Machine-learning estimates for materials that may not exist (not calculations):

Task: estimate the ML-r2SCAN and r2SCAN+rVV10 result for UPb₂Li₂S₆ (space group C2/m).
Answer: static dielectric constant ε_0 28.9

Q: What does ML-HSE06 hybrid DFT give for Y₃Ga₅O₁₂ garnet?
A: The static dielectric constant ε_0 is 12.3.